These notes report only estimates from a machine-learned model of what the named methods would give, not calculations or measurements. Some random noise has been added.

What does ML-HSE06 give for the defect binding energy (pair and separate parts all uncharged, positive means bound) of the first-neighbour pair formed by an empty Mg lattice site and the Bi_O substitutional defect in MgO? 4.7 eV.
In the case of the Al_Hf substitutional defect immediately neighbouring S at an interstitial site in HfZrO4, the defect-pair binding energy (all species neutral, positive for attraction) from ML-HSE06 is 2.7 eV.
When an overlayer of Fe(110) on RuSi(110) (caesium chloride structure) with 1.3e15 S atoms per square centimetre at the buried interface (remark: not checked against measurements) is treated with ML-r2SCAN, the film-substrate work of separation (including relaxation, with the impurity remaining on the surface where it is more stable) is about 0.8 J/m2.
The entry for the nearest-neighbour configuration of a single C atom replacing P and substitutional Nb on the Ga site in zinc-blende GaP records the ML-HSE06 neutral-state binding energy as 2.4 eV.
The ML-r2SCAN+rVV10 value of the separation energy per unit area (after relaxation, impurity kept on the side that minimizes the energy) for the Sn(100)/matlockite-type LaOBr(001) junction incorporating N impurities at 3.9e14 cm⁻² (remark: this method failed a lab check: a work of adhesion's change between two substrates) is 0.4 J/m2.
Next is substitutional Ag on the Ge site as a nearest neighbour of the W_i defect in germanium (remark: all defects neutral), where ML-HSE06 puts the pairwise binding energy at 1.8 eV.
In ML-r2SCAN, the segregation energy (dopant energy at the best interface site minus that inside the semiconductor) associated with the ScSn2/Si(110) heterointerface hosting the Nb_i defect (remark: an idealized interface) is -1.3 eV.
If ML-HSE06 is used for one C atom in place of a host Si atom adjacent to a single Cr interstitial in silicon, the resulting association energy (energy released on pairing, with all species neutral) is about 0.3 eV.
This section concerns B substituting for Si at an interface site in the LaB6/Si(111) stack (remark: an idealized interface), whose interfacial segregation energy (energy at the preferred interface site, taking the semiconductor interior as zero) in ML-r2SCAN is about -0.5 eV.
